# Properties predicted by machine learning for real and hypothetical materials (not first-principles results)

Eu4Te3 (R-3m, #166) by ML-r²SCAN+rVV10 => enthalpy of formation -1.7 eV atom⁻¹
V3AuC2 (P63/mmc, #194) by ML-revTPSS => enthalpy of formation -0.5 eV atom⁻¹
Zr2Nb28V7Zn13Pd (C2/m, #12) by ML-r²SCAN => enthalpy of formation -0.1 eV atom⁻¹
MnNbTiO6 (P-31c, #163) by ML-r²SCAN => enthalpy of formation -2.8 eV atom⁻¹